Approximate values: calculated results with some random noise added.

The approximate r2SCAN data give the barrier to migration along the (0 0 1) plane for As migration by the interstitial mechanism in WS2 (P63/mmc, bulk 2H, charge -1) (remark: In r2SCAN a form with the displaced host atom further from the guest, or the host further rearranged, lies up to 0.3 eV below the lowest compact form) as about 1.5 eV.
Here the ΔEm for 3D migration for O interstitial migration in CdTe (F-43m, zinc-blende, doubly negative) (remark: The lowest form's or the saddle's largest moves, in the smaller cell and then in HSE06, add up to over 0.8 Å, so HSE06's value is less sure) is given by approximate HSE06 as about 1.8 eV.
For a system consisting of In migration by the interstitial mechanism in MgO (Fm-3m, rock-salt, charge +3) (remark: In r2SCAN a form with the displaced host atom further from the guest, or the host further rearranged, lies up to 0.9 eV below the lowest compact form), the approximate r2SCAN ΔEm for 3D migration is 2.00 eV.
System: Mn interstitial migration in HfO2 (Pca21, polar orthorhombic, net charge 0, unpaired electrons: 1) (remark: If the spin changes on the way, to 3 unpaired electrons, the barrier in r2SCAN could be as low as 1.61 eV; If the spin changes on the way, to 3 unpaired electrons, the barrier in HSE06 could be as low as 1.47 eV); functional: approximate r2SCAN; Em along [0 0 1]: about 2.09 eV.
Question: For F migration by the interstitial mechanism in Mo (Im-3m, bcc), what is the ΔEm for 3D migration in approximate r2SCAN? Answer: 0.19 eV.
In the case of V_Al-mediated Fe_Al diffusion in AlAs (F-43m, zinc-blende, triply negative, unpaired electrons: 5), the ΔEm for 3D migration from approximate r2SCAN is 0.80 eV.
[approximate HSE06] The Em along [0 0 1] for Ge interstitial migration in TiO2 (P42/mnm, rutile, net charge +4) (remark: The test that the top is a first-order saddle didn't settle) is 0.22 eV.
The approximate HSE06 prediction for the ΔEm for 3D migration of Ga interstitial migration in Y2O3 (Ia-3, bixbyite, triply positive) is 1.92 eV.
